Approximate values from a learned model (not first-principles results):

Within ML-r2SCAN + spin-orbit coupling, Ca2(SO4)(OH)2 (C2/c, no. 15) is found to have a linear-in-k valence-band spin-splitting parameter of 0.0000 eV Å.

Within ML-r2SCAN + spin-orbit coupling, SrAgGaTe3 (P21/m) is found to have a linear-in-k valence-band spin-splitting parameter of 0.0000 eV Å.